Values estimated by a neural network for real and hypothetical materials (not first-principles results).

We ran ML-r2SCAN meta-GGA on orthorhombic Ga2InMgNb5Ni5 (Imm2, orthorhombic) and found that its predicted band gap is 0.00 eV.

We ran ML-r2SCAN with HSE06's shift on glassy La-B-O (cation ratio La:B = 75:25) (remark: a learned potential made the glass; this method failed a lab check) and found that its predicted Tauc gap is 5.30 eV.